Machine-learning estimates, not calculations

With estimated r²SCAN+rVV10, we obtain for the rhombohedral MoB2(10-14)/hexagonal LaSeF(10-12) interface (remark: this method failed a lab check: work of separation) a work of separation W_sep of 1.24 J/m2.
Calculations on P63/mcm Ti5Si3(10-11) on P-421m BaSe3(101) with estimated r²SCAN+rVV10 (remark: this method failed a lab check: work of separation) yield a work of separation W_sep of 3.34 J/m2.